Machine-learning estimates, not calculations

formula & symmetry & system & method & result \\
\hline
molybdenite (MoS2) & P63/mmc & As on S's site next to Ge on Mo's site & ML-HSE06 & pair binding energy for a Fermi level at mid-gap 0.18 eV \\
zinc-blende SiGe & F-43m & B on Ge's site next to vanadium (V, which isn't a vacancy) on Si's site, an ordered alloy & ML-hybrid DFT (HSE06) & binding energy of the complex (Fermi level at the conduction band minimum, positive if bound) -0.31 eV \\
hexagonal La2O3 & - & Si on O's site next to Sr on La's site & estimated HSE06 & fixed-charge binding energy (q = +3) 1 eV \\
α-quartz SiO2 & - & Hf_Si-Sr_Si pair & ML-HSE06 & stabilization energy of the pair in Hf_Si(0) + Sr_Si(-1) → Hf_Si–Sr_Si(-1) 0.55 eV \\
BN & F-43m & Si on B's site next to interstitial vanadium (V, which isn't a vacancy) & estimated DFT-HSE06 & pair binding energy (Si_B′ + vanadium_i′ ⇌ (Si_B-vanadium_i)′′, energy cost of separating the pair) 2.57 eV \\
monoclinic HfO2 & P21/c & single Lu atom replacing Hf immediately neighbouring N at a site normally held by O & estimated HSE06 & pair binding energy for a Fermi level at mid-gap -0.42 eV \\
monoclinic ZrO2 & - & nearest-neighbor pair of B on the Zr site and Ag at a Zr site & ML-estimated HSE06 & charge-conserving binding energy for Ag_Zr(0) + B_Zr(+1) → Ag_Zr–B_Zr(+1) 1.36 eV \\
θ-Al2O3 & C2/m & Zr on Al's site next to interstitial vanadium (V, which isn't a vacancy) & ML-estimated DFT-HSE06 & binding energy (positive if they attract) (Zr_Al(-1) + vanadium_i(0) → Zr_Al–vanadium_i(-1)) 1.39 eV \\
wurtzite AlN & - & Mg_Al-K_i complex & ML-predicted HSE06 & pair binding energy (Mg_Al(-1) + K_i(+1) → Mg_Al–K_i(0)) 0.8 eV \\
4H-SiC & - & Sc-on-C substitution in the first coordination shell of the N-on-C substitution & surrogate HSE06 & pair binding energy for a Fermi level at the conduction band's bottom 0.88 eV \\
rock-salt MgO & - & Ti on Mg's site next to interstitial C & ML-predicted HSE06 & binding energy of the complex formed via Ti_Mg(+1) + C_i(-1) → Ti_Mg–C_i(0) 1.97 eV \\
rutile TiO2 & - & C atom at an interstitial site beside Be at a Ti site & ML-predicted HSE06 & binding energy (positive if they attract) (Be_Ti(-2) + C_i(-1) → Be_Ti–C_i(-3)) 0.45 eV \\
zinc-blende InP & F-43m & nearest-neighbor pair of a vacancy on the In site and O at a P site & ML-predicted HSE06 & binding energy of the 0 complex 1.54 eV \\
2H-WS2 & P63/mmc & vacant W site with interstitial Fe as its nearest neighbour & ML-estimated HSE06 & neutral binding energy 3.52 eV \\
InGaZnO4 & P2/m & vacancy of In next to interstitial Co, an ordered alloy & estimated HSE06 & binding energy for v_In(0) + Co_i(+2) → v_In–Co_i(+2) 2.9 eV \\
orthorhombic Si2N2O & - & complex of the Mn interstitial and Cr at an interstitial site at nearest-neighbour separation & ML-predicted HSE06 & binding energy at E_F = mid-gap 0.92 eV \\